Calculated results with some random noise added

## alpha-Al2O3, La–Y complex (La(Al)–Y(Al))
approximate HSE06 results
transition level above valence band (+2/+1): 0.32 eV

## monoclinic HfO2 [P21/c], Ti on Hf's site next to interstitial Li
approximate HSE06 results
transition level above valence band (+2/+1): 0.43 eV